CdS0.25Te0.75/Hg0.4375Cd0.5625Te on Hg0.625Mg0.375Te(001) by ML-HSE06 with spin–orbit coupling (remark: this method failed a lab check) => valence band offset Ev(CdS0.25Te0.75) − Ev(Hg0.4375Cd0.5625Te) -0.3 eV
PdGa5–Si(100) interface, with segregated Ag by ML-DFT-r2SCAN => interface energy per unit area 0.7 J m⁻²
GaPO4(01−12) (berlinite structure) covered by Ir(111) by ML-r2SCAN+rVV10 with HSE06 band edges => Schottky barrier Φn 2.8 eV
Ni2AsN3 [Pnma] by ML-DFT-r2SCAN => estimated band gap Eg 0.3 eV
V4Ge3H5Os9 [Pm] by ML-DFT-r2SCAN => G-modulus 138 GPa
monolayer Sb2Te3 on Zn(10-10) by ML-r2SCAN+rVV10 with HSE06 band edges (remark: this method failed a lab check) => Schottky barrier Φn -0.1 eV
HfPdCuZn [F-43m] by ML-DFT-r2SCAN => plasma frequency 5.2 eV
Na2Sc2PaSe6 [C2/m] by ML-r2SCAN+rVV10 (remark: without LO-TO splitting) => top zone-centre optical mode 255 cm^-1
Ba6SnSb2As3 [Pm] by ML-r2SCAN+rVV10 => estimated band gap Eg 0.0 eV
MgSc2ZrO6 [Ibca] by ML-DFT-r2SCAN (remark: without LO-TO splitting) => top zone-centre optical mode 704 cm^-1
amorphous Ti71La17Al6Nb6 oxide by ML-DFT-r2SCAN (remark: a learned potential made the glass) => low-frequency dielectric constant 28
fcc copper, tungsten dissolved at low concentration by ML-DFT-r2SCAN => dissolution energy from the elemental solute 2.6 eV
Rh5Si3 [I4/mcm] by ML-DFT-r2SCAN => αV/3 at room temperature 9 ×10⁻⁶ K⁻¹
TaMn3GaRuO11 [P42nm] by ML-r2SCAN+U => plasma frequency 0.6 eV
monolayer antimonene on Pt(100) by ML-r2SCAN+rVV10 with HSE06 band edges (remark: this method failed a lab check) => Schottky barrier Φn 1.0 eV
MoOs/a-HfSiO4 stack by ML-DFT-r2SCAN (remark: a learned potential made the glass; this method failed a lab check) => effective metal work function 4.3 eV